Estimated by a model fitted to DFT

surrogate r2SCAN+rVV10 predicts that Pm-3m PdCu3(100) on P-3m1 Ge2Sb2Te5(0001) (remark: this method failed a lab check: work of separation) has a work of separation per unit area of 1.33 J/m².